Estimates only: a machine-learned model predicted what each named method would give, and no value below is a calculation or measurement. Some random noise has been added.

The value we adopt for the estimated r2SCAN segregation energy per atom (most stable interface position minus a position inside the semiconductor) of one N atom in an interstitial position placed at the amorphous CaO-on-Si(001) interface (remark: an idealized interface; a learned potential made the glass) is about -1.4 eV.
The estimated r2SCAN result for the segregation energy (negative when the best interface site is more stable than a site inside the semiconductor) of Cu at an interstitial site at the interface between ZrGe (FeB type) and Ge(001) (remark: an idealized interface) is -1.4 eV.
The estimated r2SCAN number for the interface segregation energy of substitutional Be on the Ge site at the Ge(110) face beneath a layer of Rh (remark: an idealized interface) is -0.83 eV.
In this work, the minimum segregation energy (interface minus semiconductor interior, at the most favourable site) for the ZrNi3/Si(001) heterointerface hosting one In atom in place of a host Si atom (remark: an idealized interface) at the estimated r2SCAN level is about -1.3 eV.
Based on estimated r2SCAN, the interfacial segregation energy for a single Ni interstitial sitting between the amorphous Hf2La2O7 film and the Si(001) surface (remark: an idealized interface; a learned potential made the glass) is estimated at about 0.2 eV.
Evaluating the segregation energy (dopant energy at the best interface site minus that inside the semiconductor) for the Cl interstitial at the plane of contact between VN (rock salt) and Si(110) (remark: an idealized interface) with estimated r2SCAN gives -4.3 eV.
Applied to interstitial Cu at the Si(111) face beneath a layer of LaB6 (remark: an idealized interface), estimated r2SCAN gives the bulk-to-interface transfer energy (dopant energy at the best interface site minus that in the semiconductor) as -1.23 eV.
Going by estimated r2SCAN, the interface segregation energy (referenced to the dopant inside the semiconductor, negative if the best interface site attracts it) for one Zn atom in an interstitial position at an interface site in the Ti3Sb/Si(001) stack (remark: an idealized interface) should be about -1.3 eV.
The table lists the estimated r2SCAN segregation energy (best interface site versus semiconductor bulk, negative values favour pile-up) for substitutional Mg on the Si site at the interface of Si(001) with an overlayer of amorphous Sc0.9Hf0.1O1.55 (remark: an idealized interface; a learned potential made the glass) as -1.66 eV.
The estimated r2SCAN number for the interfacial dopant segregation energy of the W_i defect at the boundary between Si(001) and a film of VGe2 (remark: an idealized interface) is about -2.9 eV.
For substitutional Al on the Si site in the interfacial region of K (bcc)/SiGe(110) (remark: an idealized interface), we find the estimated r2SCAN dopant segregation energy (best interface site relative to the semiconductor interior, negative if the interface is preferred) to be about -0.4 eV.
